{"formula": "amorphous In51Ba39Hf10 oxide", "xc": "ML-r²SCAN+rVV10", "remark": "a learned potential made the glass", "E-modulus [GPa]": 65}
{"formula": "CaGdO₂", "sg": "I4₁/amd, No. 141", "xc": "ML-r2SCAN", "predicted E_gap [eV]": 0.00}
{"formula": "Ni₇MnPa₁₆O₄₈", "sg": "C2/m, No. 12", "xc": "ML-r²SCAN+U", "bulk modulus B_0 [GPa]": 185}
{"formula": "β-Al₀.₅In₀.₂₅Ga₁.₂₅O₃/β-AlGaO₃ heterojunction grown on β-Al₀.₇₅Ga₁.₂₅O₃(001)", "xc": "an ML model of a dielectric-dependent hybrid + spin-orbit coupling", "remark": "this method failed a lab check", "electron barrier from β-Al₀.₅In₀.₂₅Ga₁.₂₅O₃ into β-AlGaO₃ [eV]": 0.80}
{"formula": "SbSe₂", "sg": "C2/m, No. 12", "xc": "ML-HSE06 with spin-orbit coupling where it matters, averaged at 300 K", "direction-averaged hole mass from HSE06 [m_e]": 0.39}
{"formula": "In₀.₈₇₅Ga₀.₁₂₅As₀.₃₁₂₅P₀.₆₈₇₅/In₀.₆₈₇₅Al₀.₀₆₂₅Ga₀.₂₅As heterojunction grown on GaSb(001)", "xc": "ML-HSE06 + spin-orbit coupling", "remark": "this method failed a lab check", "electron barrier from In₀.₈₇₅Ga₀.₁₂₅As₀.₃₁₂₅P₀.₆₈₇₅ into In₀.₆₈₇₅Al₀.₀₆₂₅Ga₀.₂₅As [eV]": -0.22}
{"formula": "amorphous Ag₁₅Mg₁₉S₄₃Te₂₃", "xc": "ML-r²SCAN with HSE06's shift", "remark": "a learned potential made the glass; this method failed a lab check", "predicted Tauc gap [eV]": 1.14}
{"formula": "Ti7In3C4", "sg": "R-3m", "xc": "ML-r2SCAN", "room-temperature resistivity [μΩ·cm]": 18.1}